# Surrogate-model predictions for known or invented materials

With ML-r2SCAN+U, we obtain for LaCuO₂ (Pa3̄) a single-crystal elastic constant C12 of 90 GPa.